# Surrogate-model predictions for real and hypothetical materials (not first-principles results)

1. crystalline Ta3MoN4 on amorphous Al2O3: ML-DFT-r2SCAN (remark: a learned potential made the glass) work per unit area to separate the interface without relaxation 1.1 J m-2
2. crystalline Zr3La on amorphous ZrO2: ML-DFT-r2SCAN (remark: a learned potential made the glass) work per unit area to separate the interface without relaxation 4.1 J m-2
3. Rh$_3$Be gate on a-SiO$_2$: ML-DFT-r2SCAN (remark: a learned potential made the glass) work per unit area to separate the interface without relaxation 0.9 J m-2
4. Re3Mn on amorphous HfSiO4: ML-DFT-r2SCAN (remark: a learned potential made the glass) work per unit area to separate the interface without relaxation 1.7 J m-2
5. Ir3Mo on amorphous ZrO2: ML-DFT-r2SCAN (remark: a learned potential made the glass) work per unit area to separate the interface without relaxation 2.4 J m-2
6. crystalline Ti3AlC4 on amorphous HfO2 with 2 O/nm² between them: ML-DFT-r2SCAN (remark: a learned potential made the glass) work per unit area to separate the interface without relaxation 3.9 J m-2
7. crystalline Ti$_3$IrC$_4$ gate on a-HfO$_2$, with 2 O/nm² at the interface: ML-DFT-r2SCAN (remark: a learned potential made the glass) work per unit area to separate the interface without relaxation 3.5 J m-2
8. Sc3Au on amorphous SiO2: ML-DFT-r2SCAN (remark: a learned potential made the glass) work per unit area to separate the interface without relaxation 3.3 J m-2
9. largely disordered ReTl gate on a-ZrO$_2$, with 7 O/nm² at the interface: ML-DFT-r2SCAN (remark: a learned potential made the glass) work per unit area to separate the interface without relaxation 1.9 J m-2
10. crystalline Nb$_3$TiN$_4$ gate on a-HfO$_2$, with 4.5 O/nm² at the interface: ML-DFT-r2SCAN (remark: a learned potential made the glass) work per unit area to separate the interface without relaxation 4.4 J m-2
11. crystalline Pd3Hf on amorphous HfSiO4: ML-DFT-r2SCAN (remark: a learned potential made the glass) work per unit area to separate the interface without relaxation 1.8 J m-2
12. Tc$_3$Ir gate on a-SiO$_2$: ML-DFT-r2SCAN (remark: a learned potential made the glass) work per unit area to separate the interface without relaxation 1.2 J m-2
13. Be$_3$Mo gate on a-ZrO$_2$: ML-DFT-r2SCAN (remark: a learned potential made the glass) work per unit area to separate the interface without relaxation 3.3 J m-2
14. MoSb gate on a-ZrO$_2$: ML-DFT-r2SCAN (remark: a learned potential made the glass) work per unit area to separate the interface without relaxation 0.4 J m-2
15. crystalline CrIr on amorphous Al2O3: ML-DFT-r2SCAN (remark: a learned potential made the glass) work per unit area to separate the interface without relaxation 2.3 J m-2
16. Nb3Ta on amorphous HfO2: ML-DFT-r2SCAN (remark: a learned potential made the glass) work per unit area to separate the interface without relaxation 3.2 J m-2
17. largely disordered BaLa on amorphous SiO2: ML-DFT-r2SCAN (remark: a learned potential made the glass) work per unit area to separate the interface without relaxation 3.3 J m-2
18. Tl$_3$Pt gate on a-Al$_2$O$_3$: ML-DFT-r2SCAN (remark: a learned potential made the glass) work per unit area to separate the interface without relaxation 0.3 J m-2
19. PbCd gate on a-SiO$_2$: ML-DFT-r2SCAN (remark: a learned potential made the glass) work per unit area to separate the interface without relaxation 0.0 J m-2
20. AlBe on amorphous HfO2: ML-DFT-r2SCAN (remark: a learned potential made the glass) work per unit area to separate the interface without relaxation 2.6 J m-2
21. crystalline Co$_3$V gate on a-Al$_2$O$_3$, with 2 O/nm² at the interface: ML-DFT-r2SCAN (remark: a learned potential made the glass) work per unit area to separate the interface without relaxation 2.3 J m-2
22. GaTi gate on a-HfO$_2$: ML-DFT-r2SCAN (remark: a learned potential made the glass) work per unit area to separate the interface without relaxation 2.3 J m-2
23. largely disordered NiRe gate on a-ZrO$_2$: ML-DFT-r2SCAN (remark: a learned potential made the glass) work per unit area to separate the interface without relaxation 2.6 J m-2
24. crystalline TcW gate on a-ZrO$_2$: ML-DFT-r2SCAN (remark: a learned potential made the glass) work per unit area to separate the interface without relaxation 2.9 J m-2
25. AlMg gate on a-ZrO$_2$, with 4.5 O/nm² at the interface: ML-DFT-r2SCAN (remark: a learned potential made the glass) work per unit area to separate the interface without relaxation 3.5 J m-2
26. crystalline MoW gate on a-HfO$_2$: ML-DFT-r2SCAN (remark: a learned potential made the glass) work per unit area to separate the interface without relaxation 2.6 J m-2
27. crystalline Mo$_3$ZrC$_4$ gate on a-ZrO$_2$, with 4.5 O/nm² at the interface: ML-DFT-r2SCAN (remark: a learned potential made the glass) work per unit area to separate the interface without relaxation 3.4 J m-2
28. crystalline V$_3$Zr gate on a-HfSiO$_4$: ML-DFT-r2SCAN (remark: a learned potential made the glass) work per unit area to separate the interface without relaxation 3.0 J m-2
29. crystalline Ca$_3$La gate on a-HfO$_2$, with 2 O/nm² at the interface: ML-DFT-r2SCAN (remark: a learned potential made the glass) work per unit area to separate the interface without relaxation 3.3 J m-2
30. Ca3V on amorphous HfO2 with 4.5 O/nm² between them: ML-DFT-r2SCAN (remark: a learned potential made the glass) work per unit area to separate the interface without relaxation 3.1 J m-2
31. largely disordered MoZr gate on a-ZrO$_2$, with 4.5 O/nm² at the interface: ML-DFT-r2SCAN (remark: a learned potential made the glass) work per unit area to separate the interface without relaxation 3.9 J m-2
32. largely disordered BeZr on amorphous HfSiO4: ML-DFT-r2SCAN (remark: a learned potential made the glass) work per unit area to separate the interface without relaxation 3.2 J m-2